Estimates for ideal, clean interfaces

formula	functional	remark	interfacial work of separation [J m-2]
P63/mmc osmium(0001) on top of P63/mmc Ta4AlC3(0001)	ML-estimated r2SCAN+rVV10	-	5.9
Pmmn Cu3Sn(100) on top of P63/mmc ruthenium(10-11)	ML-estimated r2SCAN+rVV10	-	4.1
silver(111)/Al-terminated aluminum diboride (0001) interface	ML-estimated r2SCAN+rVV10	this method has passed no lab check, and failed one on pairs that react	2.17
Pbcn ditungsten carbide (010) on top of Pm-3m NdCd(110)	ML-estimated r2SCAN+rVV10	-	3.52
P63/mcm Hf5Ge3(10-10) on top of Pm-3m PaIr3(110)	ML-estimated r2SCAN+rVV10	-	5.43
P-3m1 platinum diselenide (0001) on top of Pm-3m ZrIr3(111)	ML-estimated r2SCAN+rVV10	-	2.04
I4/mmm TaNi2(110) on top of P63/mmc titanium aluminum carbide 312 (0001)	ML-estimated r2SCAN+rVV10	-	4.6
Pnma Pd3B(001) on top of Ibam V6Si5(011)	ML-estimated r2SCAN+rVV10	-	3.43
Pnma sodium magnesium fluoride (001) on top of Pnma gadolinium orthogallate (001)	ML-estimated r2SCAN+rVV10	-	2.38
Cmcm Fe3Al2Si4(001) on top of Pm-3n tungsten(111)	ML-estimated r2SCAN+rVV10	-	5.32
P6/mmm AlB2(10-11) on Pnma GeSe(100)	ML-estimated r2SCAN+rVV10	this method failed a lab check: work of separation	0.58
antimony(0001)/palladium monosilicide (011) interface	ML-estimated r2SCAN+rVV10	this method has passed no lab check, and failed one on pairs that react	0.92
Pm-3n Nb3Au(100) on top of Pnma Sr3GeO(010)	ML-estimated r2SCAN+rVV10	this method failed a lab check: work of separation	2.02
Pm-3m TbMg(100) on top of Fm-3m sodium bromide (110)	ML-estimated r2SCAN+rVV10	this method failed a lab check: work of separation	0.79
Fd-3m magnesium aluminate (100) on top of I-42d CaGeN2(001)	ML-estimated r2SCAN+rVV10	-	3.08
I4/mcm cobalt distannide (100) on top of Pm-3m NdHg(111)	ML-estimated r2SCAN+rVV10	-	2.2
Pm-3m Ni3Ge(100) on top of P4/nmm lanthanum oxychloride (001)	ML-estimated r2SCAN+rVV10	this method failed a lab check: work of separation	0.93
Al(001) on In2O3(01−12) (corundum structure)	ML-estimated r2SCAN+rVV10	this method failed a lab check: a work of adhesion's change between two substrates	2.3
I222 Ag2BaSnS4(010) on top of P63/mmc indium monoselenide (0001)	ML-estimated r2SCAN+rVV10	-	0.23
osmium(0001)/barium oxide (110) interface	ML-estimated r2SCAN+rVV10	this method failed a lab check: a work of adhesion's change between two substrates	1.22
Fm-3m Co2FeGa(111) on top of Im-3m chromium(100)	ML-estimated r2SCAN+rVV10	-	4.59
Fm-3m ThGe(100) on top of Pm-3m praseodymium hexaboride (111)	ML-estimated r2SCAN+rVV10	-	1.65
P4/mbm Hf3Si2(110) on top of Fd-3m lutetium stannate (110)	ML-estimated r2SCAN+rVV10	this method failed a lab check: work of separation	3.97
I-42m NiSi3P4(100) on top of Fm-3m lanthanum nitride (100)	ML-estimated r2SCAN+rVV10	-	1.6
Im-3m molybdenum(110) on top of I4/mmm tungsten disilicide (101)	ML-estimated r2SCAN+rVV10	-	4.33
P21/m hafnium tritelluride (001) on top of P213 PtAl(100)	ML-estimated r2SCAN+rVV10	-	0.91
P6/mmm niobium diboride (0001) on top of Fm-3m rubidium iodide (100)	ML-estimated r2SCAN+rVV10	this method failed a lab check: work of separation	0.47
P63mc aluminum nitride (10-10) on top of C2/c bismuth vanadate (110)	ML-estimated r2SCAN+rVV10	-	1.52
Cmcm LaRh(010) on top of P-3m1 lanthanum oxide (0001)	ML-estimated r2SCAN+rVV10	this method failed a lab check: work of separation	0.81
thallium(0001)/α-cristobalite-structured silica(111) interface	ML-estimated r2SCAN+rVV10	this method failed a lab check: a work of adhesion's change between two substrates	0.42
P6422 tantalum disilicide (10-11) on top of Fm-3m lanthanum monotelluride (100)	ML-estimated r2SCAN+rVV10	-	1.71
Im-3m Ta(100) on P42/n Nb3Si(100)	ML-estimated r2SCAN+rVV10	-	4.15